Ti3SnO8 (#121), bismuth on the tin site (Bi_Sn) by ML-hybrid DFT (HSE06) (remark: further charges may be stable) => (+/0) CTL above the VBM 1.87 eV
Al0.5Ga0.5P0.8125Sb0.1875/Ge interface (substrate: Si(110)) by ML-HSE06 + SOC (remark: this method failed a lab check) => valence band step from Ge to Al0.5Ga0.5P0.8125Sb0.1875 -0.97 eV
Ca11YMgAu3 (Immm) by ML-DFT (r2SCAN) => Drude plasma frequency 2.15 eV
amorphous Al2O3 with an AlPd overlayer, interfacial oxygen 7 nm⁻² by ML-DFT (r2SCAN) (remark: a learned potential made the glass; this method failed a lab check) => EWF 4.70 eV
Ni(001) on In2O3(01−12) (corundum structure) by ML-r²SCAN+rVV10 with HSE06 band edges => n-type Schottky barrier -0.17 eV
La2Al10Ga2CoAg2 (#62) by ML-DFT (r2SCAN) => Drude plasma frequency 3.02 eV
LaTaO4 (C2/c), (100) surface, from the bulk band edges by ML-hybrid DFT (HSE06) => IP 7.45 eV
amorphous Al2O3 with a Sb3Ag overlayer by ML-DFT (r2SCAN) (remark: a learned potential made the glass; this method failed a lab check) => EWF 4.55 eV
CaCd2Sb2 (0001) on a Mg3BN3 (10-10) substrate by ML-r²SCAN+rVV10 (remark: this method failed a lab check) => ideal work of separation 0.94 J/m^2
Mn2Nb6TlZnSe12 (#123) by ML-DFT (r2SCAN) => Drude plasma frequency 1.76 eV
amorphous 30.7B2O3–32.7TeO2–26.1TiO2–10.5ZnO (mol%) by ML-r²SCAN with HSE06's shift (remark: a learned potential made the glass; this method failed a lab check) => estimated optical band gap E_g from the Tauc plot 3.98 eV
Mg6ZnGa2 (Immm) by ML-DFT (r2SCAN) => estimated E_gap 0.00 eV
In0.375Al0.4375Ga0.1875As/GaAs1−xSbx (x = 0.6875) interface (substrate: InP(110)) by ML-HSE06 + SOC (remark: this method failed a lab check) => valence band step from GaAs0.3125Sb0.6875 to In0.375Al0.4375Ga0.1875As -0.81 eV
RhPdZn2 (P4/mmm), (201) surface by ML-DFT (r2SCAN) => work function φ 4.55 eV
MgAl (#191), (10-11) facet by ML-DFT (r2SCAN) => work function φ 3.83 eV
NaLa5Si4ON10 (P1) by ML-hybrid DFT (HSE06) => estimated E_gap 3.52 eV
Ag, dilute limit of Se doping by ML-DFT (r2SCAN) => heat of solution with respect to the pure elemental solute 0.14 eV
Na3Sb (10-10) on a TlF (100) substrate by ML-r²SCAN+rVV10 (remark: this method failed a lab check) => ideal work of separation 0.34 J/m^2
Dy3YN4 (#194) by ML-GW (G0W0@r²SCAN) (remark: 4f levels left out) => estimated E_gap 1.38 eV
amorphous Al0.65Zr0.23Hf0.08Y0.04O0.662N0.662 by ML-r²SCAN+rVV10 (remark: a learned potential made the glass) => mass density 4.56 g/cm3
amorphous Si40Mg37W23 oxide by ML-r²SCAN with HSE06's shift (remark: a learned potential made the glass; this method failed a lab check) => estimated optical band gap E_g from the Tauc plot 4.67 eV
CaLa2Al2TiO9 (#158), at 300 kelvin by ML-DFT (r2SCAN) => lattice thermal conductivity without isotope scattering 4.2 W/(m·K)
InxAl1−xP (x = 0.8125)/Zn0.125Cd0.1875Mg0.6875Se interface (substrate: InP(001)) by ML-HSE06 + SOC (remark: this method failed a lab check) => valence band step from Zn0.125Cd0.1875Mg0.6875Se to In0.8125Al0.1875P 0.94 eV
Cu6Sn3P8 (#115) by ML-DFT (r2SCAN) => estimated E_gap 0.00 eV
S solute in Ni at 850 K by ML-DFT (r2SCAN) => segregation free energy at grain boundaries (ΔF_seg) -1.20 eV
hexagonal Am2O3, (0001) facet by ML-r²SCAN+rVV10 => surface energy γ 1.05 J/m^2
PdGe on ZnO(0001) by ML-DFT (r2SCAN) => interface energy 1.28 J/m^2
lithium niobite (LiNbO2) by ML-r²SCAN+U => G 108 GPa
Sc5GaGe3 (#193), (21-30) facet by ML-DFT (r2SCAN) => work function φ 3.98 eV
RuO2 (101)/AlInAs2 (100) [zincblende (110)] Schottky contact by ML-r²SCAN+rVV10 with HSE06 band edges (remark: this method failed a lab check) => n-type Schottky barrier 0.81 eV
amorphous Al46C54 (density 2.539 g/cm³) by ML-r²SCAN+rVV10 (remark: a learned potential made the glass) => formation energy E_f 0.17 eV atom⁻¹
Fm-3m Rh(110) on Fd-3m Ca2Ta2O7(110) by ML-r²SCAN+rVV10 with HSE06 band edges (remark: this method failed a lab check) => n-type Schottky barrier 1.72 eV